glassy Y26.9Al7Si5.1O61 was studied in ML-r²SCAN (remark: a learned potential made the glass), where its ΔE_form equals -3.47 eV/atom. Within ML-r²SCAN, amorphous As85Mg15 oxide (remark: a learned potential made the glass) is found to have a ΔE_form of -1.96 eV/atom. Within ML-r²SCAN, glassy Al24.8Sc15.2O60 (remark: a learned potential made the glass) is found to have a ΔE_form of -3.32 eV/atom. amorphous Sr52Si48 oxynitride with 23% N was studied in ML-r²SCAN (remark: a learned potential made the glass), where its ΔE_form equals -2.70 eV/atom.